4H-SiC channel with a Ge2Ba2O7 dielectric by ML-r2SCAN with hybrid band edges (remark: a learned potential made the glass; this method failed a lab check) -> conduction-edge offset (insulator relative to the semiconductor) 0.37 eV
amorphous Ti69Al21Hf10 oxide by ML-r2SCAN+rVV10 (remark: a learned potential made the glass) -> formation energy per atom (E_form) -3.34 eV atom⁻¹
zinc palladium oxide (ZnPdO3) in P-31c, (0001) surface plane, from the bulk band edges by ML-r²SCAN -> ionization energy 6.87 eV
yttrium calcium oxide (Y2CaO) in P4/nmm, (110) surface plane by ML-r²SCAN -> surface energy γ 0.80 J m⁻²
Hf5Pd2 in C2/m by ML-r²SCAN -> elastic shear modulus 44.5 GPa
amorphous AgSbTe (atomic ratio Ag:Sb:Te = 34:12:54) by ML-r²SCAN (remark: a learned potential made the glass) -> static dielectric constant 32.3
lutetium tantalate in C2/c, vanadium replacing Ta by ML-HSE (remark: further charges may be stable) -> (0/1-) CTL above the VBM 2.98 eV
NaLi3Al4Si4C8 in P1 by an ML model of a calculation of effective masses (r2SCAN on HSE06's structure, without spin-orbit coupling) -> average hole effective mass 1.20 mₑ
amorphous TeSe (atomic ratio Te:Se = 81:19) by ML-r2SCAN+D3 (remark: a learned potential made the glass) -> estimated gap without tail states 0.86 eV
Y15GeSb3Se15 in Cmm2 by ML-r²SCAN -> plasma frequency ωp 3.13 eV
amorphous Mg32.6Sr20O37N10.4 by ML-r²SCAN (remark: a learned potential made the glass) -> formation energy per atom (ΔEf) -2.21 eV atom⁻¹
calcium plumbate in Pnma by ML-r²SCAN -> CBM effective mass 0.50 mₑ
dysprosium praseodymium arsenide (Dy2Pr12As7) in P-6, As vacancy diffusion, path: the easiest by ML-r2SCAN on a learned potential's paths -> Em 1.91 eV
strontium tin arsenide (SrSn2As2) in R-3m, neutral As vacancy defect, μ_As at the As-rich limit by ML-r2SCAN+rVV10 -> formation energy 2.55 eV
P4/mmm BaNb7O9(001) on F-43m BN(110) by ML-r2SCAN+rVV10 with HSE06 band edges (remark: this method failed a lab check) -> n-type SBH 2.15 eV
Li-Pd-Al compound LiPd4Al3 in R-3m by ML-r²SCAN -> E_f -0.87 eV atom⁻¹